Estimated by a model fitted to DFT

hexagonal tantalum diboride (10-11) deposited on cubic LuPd(110) / surrogate r2SCAN+rVV10 / work of separation: 2.92 J m-2
P63/mmc Be(10-10) on I4/mcm Mo2B(211) / surrogate r2SCAN+rVV10 / work of separation: 4.55 J m-2
monoclinic zirconium tritelluride (001) deposited on hexagonal Pt2Ge(10-10) / surrogate r2SCAN+rVV10 / work of separation: 1.05 J m-2
tetragonal yttrium disilicide (103) deposited on monoclinic lutetium tantalate (010) / surrogate r2SCAN+rVV10 (remark: this method failed a lab check: work of separation) / work of separation: 0.59 J m-2
I41/amd CaCrO4(100) on Fm-3m RbCl(110) / surrogate r2SCAN+rVV10 / work of separation: 0.55 J m-2
monoclinic Ta6S(100) deposited on hexagonal titanium(0001) / surrogate r2SCAN+rVV10 / work of separation: 4.12 J m-2
hexagonal tantalum diboride (10-11) deposited on tetragonal titanium trialuminide (101) / surrogate r2SCAN+rVV10 / work of separation: 2.94 J m-2
Cmcm ScGe(001) on I4/mmm In(101) / surrogate r2SCAN+rVV10 / work of separation: 1.3 J m-2
δ-Ni2Si(100) deposited on tetragonal Ba2OTe(001) / surrogate r2SCAN+rVV10 (remark: this method failed a lab check: work of separation) / work of separation: 1.26 J m-2
β-W(111) deposited on monoclinic Co2Al9(101) / surrogate r2SCAN+rVV10 / work of separation: 4.9 J m-2
cubic holmium monotelluride (100) deposited on tetragonal praseodymium oxychloride (001) / surrogate r2SCAN+rVV10 (remark: this method failed a lab check: work of separation) / work of separation: 0.3 J m-2
cubic LaMg2(110) deposited on cubic iron rhodium (100) / surrogate r2SCAN+rVV10 / work of separation: 3.12 J m-2
N-ended ditantalum nitride (0001) with a strontium(001) overlayer / surrogate r2SCAN+rVV10 (remark: this method has passed no lab check, and failed one on pairs that react) / work of separation: 1.84 J m-2
cubic LiZn(111) deposited on rock-salt gadolinium antimonide (100) / surrogate r2SCAN+rVV10 / work of separation: 1.23 J m-2
P63/mmc Mo2GaC(10-10) on Pnnm CuSe2(101) / surrogate r2SCAN+rVV10 / work of separation: 1.29 J m-2
P41212 MgAs4(101) on F-43m AlAs(110) / surrogate r2SCAN+rVV10 / work of separation: 0.97 J m-2
Pca21 ZrO2(100) on Fd-3m MgSc2S4(100) / surrogate r2SCAN+rVV10 / work of separation: 1.53 J m-2
tetragonal titanium aluminide (110) deposited on trigonal silicon ditelluride (0001) / surrogate r2SCAN+rVV10 / work of separation: 2.03 J m-2
hexagonal technetium(10-10) deposited on CsCl-type thorium monotelluride (110) / surrogate r2SCAN+rVV10 / work of separation: 2.91 J m-2
Ni(111) on V2C(111) (ζ-Fe2N structure) / surrogate r2SCAN+rVV10 (remark: this method has passed no lab check, and failed one on pairs that react) / work of separation: 3.93 J m-2
P4/mmm TiAl(101) on Cmcm ZrSi2(001) / surrogate r2SCAN+rVV10 / work of separation: 3.11 J m-2
hexagonal aluminum nitride (11-20) deposited on orthorhombic iron diphosphide (001) / surrogate r2SCAN+rVV10 / work of separation: 2.46 J m-2
orthorhombic Ti3B4(001) deposited on orthorhombic Pd3S(111) / surrogate r2SCAN+rVV10 / work of separation: 4.64 J m-2
C15 HfMo2(110) deposited on hexagonal NdGa2(0001) / surrogate r2SCAN+rVV10 / work of separation: 3.71 J m-2